Machine-learning estimates for real and hypothetical materials (not simulated directly)

La2ZnP [C2/m] | ML-r²SCAN | predicted band gap Eg 0.00 eV
TiPd2Bi [P4/mmm], Bi_i diffusion, path: the easiest | ML-r2SCAN on a learned potential's paths | diffusion barrier 0.30 eV